Machine-learning estimates for materials that may not exist (not calculations):

We ran ML-HSE06 + SOC on the InGaAs (37.5% In)/In$_{0.4375}$Al$_{0.4375}$Ga$_{0.125}$As interface, strained to AlAs$_{0.25}$Sb$_{0.75}$ (001) (remark: this method failed a lab check) and found that its hole barrier from the first layer into the second is 0.26 eV.